Calculated results with some random noise added

At the approximate HSE06 level, a H interstitial defect complexed with an O interstitial in corundum (aluminium oxide) shows a (2+/+) CTL above the VBM of 0.42 eV. According to approximate HSE06, F substituting for O complexed with a H interstitial defect in o-hafnium dioxide (Pca2$_1$) has a (0/2-) CTL above the VBM of 5.79 eV. At the approximate HSE06 level, Mg substituting for Al complexed with N substituting for O in rhombohedral lanthanum aluminum oxide (R-3c) (remark: Mg_Al–N_O(+1) has rearranged away from the named sites; the host may rearrange around Mg_Al–N_O(+1)) shows a (2+/+) CTL above the VBM of 1.53 eV. According to approximate HSE06, a germanium–oxygen divacancy in rutile germanium oxide (P4$_2$/mnm) (remark: v_Ge–v_O(-4) may not be converged; v_Ge–v_O can rearrange into a lower defect; at or just beyond a band edge in HSE06) has a (2-/4-) CTL above the VBM of 3.85 eV. According to approximate HSE06, P substituting for Si complexed with a C interstitial in 4H-carborundum has a (3+/2+) CTL above the VBM of 0.39 eV. At the approximate HSE06 level, F on O's site next to a vacancy of Zr in ZrSiO4 (I41/amd) (remark: the host may rearrange around F_O–v_Zr(+1)) shows a (+/-) CTL above the VBM of 1.49 eV. According to approximate HSE06, antisite O on the N sublattice complexed with a vacant Si site in sinoite (disilicon dinitride oxide) (remark: O_N–v_Si(-3) may not be converged; O_N–v_Si can rearrange into a lower defect) has a (2-/3-) CTL above the VBM of 3.04 eV. According to approximate HSE06, Cl on O's site next to N on O's site in monoclinic ZrO2 (P21/c) (remark: Cl_O–N_O(+6) may not be converged; Cl_O–N_O(+5) may not be converged) has a (6+/5+) CTL above the VBM of 0.88 eV. According to approximate HSE06, O on P's site in zinc-blende GaP (F-43m) has a (0/-) CTL above the VBM of 1.68 eV. At the approximate HSE06 level, Ta on Mo's site next to a vacancy of Mo in 2H-MoS2 (P63/mmc) shows a (-/2-) CTL above the VBM of 0.98 eV. According to approximate HSE06, C on N's site next to interstitial H in BN (F-43m) has a (0/2-) CTL above the VBM of 5.63 eV. At the approximate HSE06 level, S substituting for O in β-gallia shows a (2+/0) CTL above the VBM of 1.63 eV. At the approximate HSE06 level, Zn substituting for Ga complexed with a vacant Sb site in zinc blende gallium(III) antimonide shows a (2+/0) CTL above the VBM of 0.27 eV. At the approximate HSE06 level, Ca substituting for Ga complexed with Mg substituting for Ga in wurtzite gallium(III) nitride (remark: the host may rearrange around Ca_Ga–Mg_Ga(+1)) shows a (+/0) CTL above the VBM of -0.11 eV. At the approximate HSE06 level, Ga substituting for Hf complexed with Y substituting for Zr in ordered Hf$_{0.5}$Zr$_{0.5}$O$_2$ (Pc) (an ordered alloy) (remark: the host may rearrange around Ga_Hf–Y_Zr(+2); the host may rearrange around Ga_Hf–Y_Zr(+1)) shows a (2+/+) CTL above the VBM of 0.49 eV. According to approximate HSE06, N substituting for O complexed with antisite Si on the Hf sublattice in hafnium orthosilicate (I4$_1$/amd) has a (3+/+) CTL above the VBM of 1.77 eV. According to approximate HSE06, Sn substituting for In complexed with a vacant O site in cubic indium sesquioxide has a (3+/+) CTL above the VBM of 2.62 eV. At the approximate HSE06 level, a F interstitial defect in indium gallium zinc oxide (P2/m) (an ordered alloy) (remark: F_i(+1) can rearrange into a lower defect; F_i can rearrange into a lower defect) shows a (2+/+) CTL above the VBM of 0.13 eV. At the approximate HSE06 level, substitutional B complexed with substitutional Si in diamond (carbon) shows a (+/0) CTL above the VBM of 0.41 eV. At the approximate HSE06 level, substitutional Ge complexed with substitutional In in diamond cubic elemental silicon (remark: Ge_Si–In_Si(0) may not be converged) shows a (0/-) CTL above the VBM of 0.33 eV. At the approximate HSE06 level, antisite P on the In sublattice complexed with antisite P on the In sublattice in zinc blende indium(III) phosphide (F-43m) (remark: at or just beyond a band edge in HSE06) shows a (3+/2+) CTL above the VBM of 0.48 eV. At the approximate HSE06 level, B substituting for Ga complexed with O substituting for As in zinc blende gallium(III) arsenide shows a (+/-) CTL above the VBM of 0.87 eV. According to approximate HSE06, Mg substituting for Cu complexed with Na substituting for Cu in dicopper oxide (Pn-3m) (remark: the host may rearrange around Mg_Cu–Na_Cu(-1)) has a (+/-) CTL above the VBM of 2.28 eV. According to approximate HSE06, Li substituting for Al complexed with S substituting for N in w-aluminium nitride has a (+/0) CTL above the VBM of 0.94 eV. At the approximate HSE06 level, Ca substituting for Y complexed with F substituting for O in cubic yttrium(III) oxide (Ia-3) shows a (+/0) CTL above the VBM of 0.18 eV. According to approximate HSE06, Al substituting for Sn complexed with a vacant O site in tetragonal rutile stannic oxide has a (2+/+) CTL above the VBM of -0.1 eV. According to approximate HSE06, Cl substituting for Se complexed with O substituting for Se in 2H-tungsten(IV) selenide (P6$_3$/mmc) has a (+/0) CTL above the VBM of 0.93 eV. At the approximate HSE06 level, Al substituting for Mg complexed with B substituting for Mg in periclase (magnesia) (remark: Al_Mg–B_Mg(-1) has rearranged away from the named sites; Al_Mg–B_Mg(-3) can rearrange into a lower defect; Al_Mg–B_Mg(-3) has rearranged away from the named sites; the host may rearrange around Al_Mg–B_Mg(-3); some electrons of Al_Mg–B_Mg(-3) may be the host's own; Al_Mg–B_Mg can rearrange into a lower defect) shows a (-/3-) CTL above the VBM of 6.46 eV. At the approximate HSE06 level, Ga substituting for Si complexed with a K interstitial defect in alpha-quartz silicon dioxide (P3$_2$21) shows a (+/0) CTL above the VBM of 0.79 eV.